Properties predicted by machine learning for materials that may not exist

ML-r²SCAN run on VFeSi4Ge4Pd10 (#47) finished: ρ × λ (best axis) = 16.7 ×10⁻¹⁶ Ω m²
ML-r²SCAN run on CaCoCuP2 (#119) finished: ρ × λ (best axis) = 18.7 ×10⁻¹⁶ Ω m²
ML-r²SCAN run on Ca4AlSi3 (#25) finished: ρ × λ (best axis) = 22.8 ×10⁻¹⁶ Ω m²
ML-r²SCAN run on Nb4ZnC3 (#194) finished: ρ × λ (best axis) = 43.7 ×10⁻¹⁶ Ω m²
ML-r²SCAN run on Hf12Sn3As (#47) finished: ρ × λ (best axis) = 14.5 ×10⁻¹⁶ Ω m²
ML-r²SCAN run on Y4Au5Si6 (#36) finished: ρ × λ (best axis) = 27.4 ×10⁻¹⁶ Ω m²
ML-r²SCAN run on HfNi3Al2 (P6/mmm) finished: ρ × λ (best axis) = 6.18 ×10⁻¹⁶ Ω m²
ML-r²SCAN run on Cu3Bi (#15) finished: ρ × λ (best axis) = 12.9 ×10⁻¹⁶ Ω m²
ML-r²SCAN run on Hf3Mn4Zn (#123) finished: ρ × λ (best axis) = 12.3 ×10⁻¹⁶ Ω m²
ML-r2SCAN+rVV10 run on Lu8Pd3Te5 (#166) finished: ρ × λ (best axis) = 25.2 ×10⁻¹⁶ Ω m²
ML-r²SCAN run on Ba4Rh2Cu5 (P2/m) finished: ρ × λ (best axis) = 26.6 ×10⁻¹⁶ Ω m²
ML-r²SCAN run on La5RuAg2 (#55) finished: ρ × λ (best axis) = 19.9 ×10⁻¹⁶ Ω m²